Surrogate-model predictions for materials that may not exist.

- AgMoO$_{6}$P in P2$_{1}$/c, temperature: 300: ML-DFT (r2SCAN) isotope-pure κ$_{ph}$ at T = 300 K, averaged over directions (BTE, r2SCAN) 1.05 W m-1 K-1
- Bi$_{4}$O$_{11}$V$_{2}$ in Cm, 300 K: ML-DFT (r2SCAN) isotopically pure κ$_{ph}$ 0.94 W m-1 K-1
- Na$_{3}$SiTe$_{3}$ in P2$_{1}$/c: ML-DFT (r2SCAN) isotope-pure κ$_{ph}$ at T = 300 K, averaged over directions (BTE, r2SCAN) 0.37 W m-1 K-1
- Nb$_{5}$NdO$_{21}$Sr$_{5}$Ti in C2, temperature: 300: ML-DFT (r2SCAN) isotope-pure κ$_{ph}$ at T = 300 K, averaged over directions (BTE, r2SCAN) 2.10 W m-1 K-1
- CdMg$_{6}$S$_{7}$ in R$\bar{3}$m, temperature: 300: ML-DFT (r2SCAN) isotope-pure κ$_{ph}$ at T = 300 K, averaged over directions (BTE, r2SCAN) 4.5 W m-1 K-1
- N$_{2}$OTi$_{2}$ in P6$_{3}$/mmc: ML-DFT (r2SCAN) isotope-pure κ$_{ph}$ at T = 300 K, averaged over directions (BTE, r2SCAN) 13.1 W m-1 K-1
- Be$_{2}$Bi$_{5}$RbSeTe$_{9}$ in C2/m, 300 K: ML-r2SCAN+rVV10 isotopically pure κ$_{ph}$ 0.58 W m-1 K-1
- Li3Mg2ZnAs3 in I-4m2, temperature: 300: ML-DFT (r2SCAN) isotope-pure κ$_{ph}$ at T = 300 K, averaged over directions (BTE, r2SCAN) 3.5 W m-1 K-1